Rough figures, taken from calculations and perturbed at random

TiO2, +3 state of the interstitial Mn atom, rutile, unpaired electrons: 4
functional: approximate r2SCAN
energy barrier for diffusion (excluding formation) (along [0 0 1]): 0.21 eV